Estimates for ideal, clean interfaces

According to surrogate r2SCAN+rVV10, Pm-3m ScAl3(100) on Pm-3m NbIr3(100) has a work of separation of 6.56 J/m².
According to surrogate r2SCAN+rVV10, a film of monoclinic V2O5(001) on cubic BAs(110) has a work of separation of 0.81 J/m².
At the surrogate r2SCAN+rVV10 level, a film of hexagonal Ru(0001) on triclinic CaGe2O5(010) (remark: this method failed a lab check: work of separation) shows a work of separation of 1 J/m².
According to surrogate r2SCAN+rVV10, a film of hexagonal Ti(0001) on cubic LaZn(110) has a work of separation of 2.8 J/m².
At the surrogate r2SCAN+rVV10 level, TiN(001) on InTaO4(010) (wolframite type) (remark: this method failed a lab check: a work of adhesion's change between two substrates) shows a work of separation of 1.39 J/m².
At the surrogate r2SCAN+rVV10 level, F-43m BN(110) on Pa-3 MgSe2(110) shows a work of separation of 0.73 J/m².
According to surrogate r2SCAN+rVV10, a film of orthorhombic GeS(100) on rhombohedral RbTmO2(0001) has a work of separation of 0.3 J/m².
According to surrogate r2SCAN+rVV10, a film of hexagonal Ta2GaC(0001) on cubic Si(100) (remark: this method failed a lab check: work of separation) has a work of separation of 3.89 J/m².
At the surrogate r2SCAN+rVV10 level, a film of FeSi-type PdGa(100) on tetragonal BAsO4(100) (remark: this method failed a lab check: work of separation) shows a work of separation of 0.53 J/m².
According to surrogate r2SCAN+rVV10, Ir(111) on PdSi(111) (MnP structure) (remark: this method has passed no lab check, and failed one on pairs that react) has a work of separation of 3.67 J/m².
At the surrogate r2SCAN+rVV10 level, a film of hexagonal Zr5Al3C(10-10) on chalcopyrite MgGeAs2(110) (remark: this method failed a lab check: work of separation) shows a work of separation of 2.21 J/m².
According to surrogate r2SCAN+rVV10, a film of body-centered cubic Na(111) on cubic CoAl(100) has a work of separation of 1.47 J/m².
At the surrogate r2SCAN+rVV10 level, Sr(001) on Sn-terminated Zr2SnC(0001) (211 MAX type) (remark: this method has passed no lab check, and failed one on pairs that react) shows a work of separation of 2.04 J/m².
At the surrogate r2SCAN+rVV10 level, Ca(111) on AlN(11−20) (wurtzite type) (remark: this method failed its lab check) shows a work of separation of 1.92 J/m².
At the surrogate r2SCAN+rVV10 level, Co(0001) on PtSi(210) (MnP type) (remark: this method has passed no lab check, and failed one on pairs that react) shows a work of separation of 2.89 J/m².
According to surrogate r2SCAN+rVV10, a film of hexagonal LaZn5(10-10) on orthorhombic HfTe5(010) has a work of separation of 1.31 J/m².
According to surrogate r2SCAN+rVV10, a film of cubic YB6(111) on hexagonal MoC(10-11) has a work of separation of 3.04 J/m².
At the surrogate r2SCAN+rVV10 level, a film of H-phase Ti2AlN(0001) on orthorhombic BaCO3(100) (remark: this method failed a lab check: work of separation) shows a work of separation of 1.43 J/m².
At the surrogate r2SCAN+rVV10 level, a film of cubic CsCl(110) on cubic AlAs(110) shows a work of separation of 0.36 J/m².
According to surrogate r2SCAN+rVV10, a film of trigonal CaMg2N2(0001) on trigonal Rb2PtC2(11-20) has a work of separation of 0.63 J/m².
At the surrogate r2SCAN+rVV10 level, a film of tetragonal MoB(001) on orthorhombic SrSn(001) shows a work of separation of 1.79 J/m².
At the surrogate r2SCAN+rVV10 level, a film of β-DyH2(110) on orthorhombic NaAlF4(010) (remark: this method failed a lab check: work of separation) shows a work of separation of 0.82 J/m².
At the surrogate r2SCAN+rVV10 level, a film of cubic ZrO2(110) on NaCl-type LiI(110) shows a work of separation of 0.78 J/m².
According to surrogate r2SCAN+rVV10, Pt(001) on SiC(11−20) (4H structure) (remark: this method failed its lab check) has a work of separation of 3.99 J/m².